* Gd₈W₇Mo₅O₄₈ (space group P1): ML-DFT (r2SCAN) effective mass of electrons 10.2 m_0
* CaZrCo2Sn4F18 (space group P-1): ML-DFT (r2SCAN) effective mass of electrons 11.4 m_0
* CsKSnF₆ (space group P3m1): ML-DFT (r2SCAN) effective mass of electrons 0.70 m_0
* Hf2Sn3Se3S11 (space group P-6): ML-r2SCAN+rVV10 effective mass of electrons 0.54 m_0
* SrMn₂TiCo₂O₁₀ (space group P2₁/m): ML-r2SCAN+U effective mass of electrons 4.3 m_0
* Na₃GdAs₂ (space group P3̄m1): ML-DFT (r2SCAN) effective mass of electrons 0.56 m_0
* Ce₂N₂S (space group P3̄m1): ML-DFT (r2SCAN) effective mass of electrons 8.1 m_0
* DyNbO₄ (space group I4₁/a): ML-DFT (r2SCAN) effective mass of electrons 3.0 m_0
* NiHgPb₄F₁₂ (space group P1̄): ML-DFT (r2SCAN) effective mass of electrons 1.86 m_0
* Mg₄NiMn₂FeO₈ (space group I4/mmm): ML-r2SCAN+U effective mass of electrons 1.42 m_0
* HfTaO₃N (space group Cm): ML-DFT (r2SCAN) effective mass of electrons 1.27 m_0
* ZnFeNbO₄ (space group C2/m): ML-r2SCAN+U effective mass of electrons 1.76 m_0
* Li2HgSnTe4 (space group Pmn21): ML-r2SCAN+rVV10 effective mass of electrons 0.28 m_0
* RbAgCdCl₄ (space group P2₁/m): ML-r2SCAN+rVV10 effective mass of electrons 0.46 m_0
* GaTi₂VO₈ (space group Pc): ML-r2SCAN+rVV10 effective mass of electrons 3.5 m_0
* Ag3AsO4 (space group C2/c): ML-DFT (r2SCAN) effective mass of electrons 0.45 m_0
* Rb₃HBrCl (space group Pn3̄m): ML-r2SCAN+rVV10 effective mass of electrons 0.59 m_0
* Gd₂Sb₂Te₇Pb₂ (space group P3₁12): ML-r2SCAN+rVV10 effective mass of electrons 0.36 m_0
* Yb₂Hf₂O₇ (space group Fd3̄m): ML-DFT (r2SCAN) effective mass of electrons 14.4 m_0
* Na2TlLiF6 (space group R3): ML-DFT (r2SCAN) effective mass of electrons 0.89 m_0
* N₃₄H₂₂Pd₄ (space group P1̄): ML-r2SCAN+rVV10 effective mass of electrons 6.1 m_0
* Cs₂Ca(CO₃)₂ (space group R3̄m): ML-DFT (r2SCAN) effective mass of electrons 0.92 m_0
* La₈Lu₃InCo₄O₂₄ (space group P2₁/c): ML-r2SCAN+U effective mass of electrons 6.2 m_0
* double perovskite Sr₂GdSbO₆: ML-r2SCAN+rVV10 effective mass of electrons 0.59 m_0
* LaV₃O₉ (space group C222₁): ML-DFT (r2SCAN) effective mass of electrons 4.6 m_0
* Li₂NiP₂S₆ (space group P312): ML-r2SCAN+rVV10 effective mass of electrons 11.0 m_0
* CoHfO₃ (space group Pbca): ML-r2SCAN+U effective mass of electrons 15.0 m_0
* MgHfWO₆ (space group P4₂nm): ML-DFT (r2SCAN) effective mass of electrons 2.23 m_0
* Tl₃USn₂Te₆ (space group C2/m): ML-r2SCAN+rVV10 effective mass of electrons 4.1 m_0
* NaGaO₂ (space group P6₃/mmc): ML-DFT (r2SCAN) effective mass of electrons 0.33 m_0
* ZnPtS₂ (space group R3̄): ML-r2SCAN+rVV10 effective mass of electrons 0.56 m_0
* Tl₃Bi₂ScS₆ (space group C2/m): ML-r2SCAN+rVV10 effective mass of electrons 0.30 m_0